# Neural-network predictions (not first-principles results)

With ML-HSE, we obtain for the (10-17) surface of AgBiSe2 (R-3m) (from the bulk band edges) an IP of 4.90 eV.
Calculations on the (01-1) surface of CdMn2WO6 (P-1) (from the bulk band edges) with ML-HSE yield an IP of 6.11 eV.
Calculations on a (101)-oriented surface of YEu₃O₆ (Pnma, no. 62) (from the bulk band edges) with ML-r²SCAN yield an IP of 4.37 eV.
Calculations on a (101̄10)-oriented surface of CdCa₄Se₅ (R3̄m, no. 166) (from the bulk band edges) with ML-HSE yield an IP of 5.26 eV.